Estimated by a model fitted to DFT

Calculations on the Ag_Si-Al_Si complex in diamond cubic Si (space group Fd-3m) with surrogate HSE yield a binding energy (positive if they attract) (Ag_Si(0) + Al_Si(-1) → Ag_Si–Al_Si(-1)) of 0.75 eV.